Output of a DFT surrogate for materials that may not exist.

Crystal	Functional	Density ρ [g/cm^3]
amorphous 28.2Ta2O5–57.7SiO2–14.1MgO (mol%)	an ML model of a learned potential	4.6